At the ML-r2SCAN+rVV10 with HSE06 band edges level, TaC(100) (Fm-3m) deposited on Cu3AsS4(010) (Pmn21) (remark: this method failed a lab check) shows an electron Schottky barrier of 0.44 eV.
At the ML-r2SCAN+rVV10 level, Si0.16Te0.59Se0.25 glass (remark: a learned potential made the glass) shows a Young's modulus of 15.9 GPa.